At the ML-DFT (r2SCAN) level, Mn₂Co₃IrSi₃ (001) (P2₁) shows an electron work function of 4.44 eV.
At the ML-DFT (r2SCAN) level, La₃Ga₆Ag₄Au₈ (101̄1) (P6₃mc) shows an electron work function of 3.95 eV.
At the ML-DFT (r2SCAN) level, Mn₃Zr (110) (P4/mmm) shows an electron work function of 4.11 eV.
At the ML-DFT (r2SCAN) level, HfVN₂ (0001) (P6₃/mmc) shows an electron work function of 3.89 eV.
According to ML-DFT (r2SCAN), Au₄In₃Sn₃ (0001) (P3m1) has an electron work function of 4.27 eV.
According to ML-DFT (r2SCAN), Tb₃Cu₂Ge₄ (311̄) (C2/m) has an electron work function of 3.86 eV.
According to ML-DFT (r2SCAN), the (21-30) surface of Ru3Si (P63/mmc) has an electron work function of 4.66 eV.
According to ML-DFT (r2SCAN), NbNi₁₂Sn₃ (104) (P4/mmm) has an electron work function of 4.71 eV.
According to ML-r2SCAN+rVV10, Ba₂Bi₆Sb₁₂Te₉As₆ (101) (P1̄) has an electron work function of 4.38 eV.
According to ML-RPBE, MgGaSnS₄ (100) (Imma) has an electron work function of 4.96 eV.
At the ML-DFT (r2SCAN) level, ZrCu₂Si₂ (001) (I4/mmm) shows an electron work function of 4.05 eV.
At the ML-DFT (r2SCAN) level, PtP (011̄8) (R3̄m) shows an electron work function of 5.10 eV.